ML estimates (not simulated directly):

ML-r2SCAN+rVV10 gives La₂₉.₄Mg₁₃.₂O₅₇.₄ glass (remark: a learned potential made the glass) a mass per unit volume of 5.61 g/cc.

ML-r2SCAN+rVV10 predicts that amorphous In52Si42Mg6 oxide (remark: a learned potential made the glass) has a mass per unit volume of 4.77 g/cc.

ML-r²SCAN predicts that CoWB glass (atomic ratio Co:W:B = 59:3:38) (remark: a learned potential made the glass) has a mass per unit volume of 8.40 g/cc.

ML-r2SCAN+rVV10 predicts that amorphous Zn61In32Ga7 oxide (remark: a learned potential made the glass) has a mass per unit volume of 6.06 g/cc.

ML-r²SCAN gives AlSiB glass (atomic ratio Al:Si:B = 9:74:17) (remark: a learned potential made the glass) a mass per unit volume of 3.76 g/cc.

ML-r2SCAN+rVV10 predicts that B₂₅.₃Ca₁₈.₃O₅₆.₃ glass (remark: a learned potential made the glass) has a mass per unit volume of 2.66 g/cc.

ML-r²SCAN gives amorphous W35Al43Zr22 (remark: a learned potential made the glass) a mass per unit volume of 9.10 g/cc.

ML-r2SCAN+rVV10 predicts that Mg₁₃Sn₁₁.₉Ge₉.₁Zn₅.₅O₆₀.₅ glass (remark: a learned potential made the glass) has a mass per unit volume of 5.08 g/cc.

ML-r2SCAN+rVV10 predicts that amorphous W21Ge6Se73 (remark: a learned potential made the glass) has a mass per unit volume of 5.64 g/cc.

ML-r2SCAN+rVV10 gives Hf₁₆.₂Zr₁₄.₉Al₂.₇O₆₆.₂ glass (remark: a learned potential made the glass) a mass per unit volume of 7.32 g/cc.

ML-r2SCAN+rVV10 gives Li₂₄.₈Si₁₅.₅B₆.₆O₅₃.₂ glass (remark: a learned potential made the glass) a mass per unit volume of 2.34 g/cc.

ML-r²SCAN predicts that NiBaZrNb glass (atomic ratio Ni:Ba:Zr:Nb = 62:25:9:4) (remark: a learned potential made the glass) has a mass per unit volume of 6.43 g/cc.